Rough figures, taken from calculations and perturbed at random

Formula & Case & Theory & E_B (neutral) [eV] \\
\hline
polar orthorhombic HfO2 & Al_Hf-F_O pair & approximate HSE06 & 4.92 \\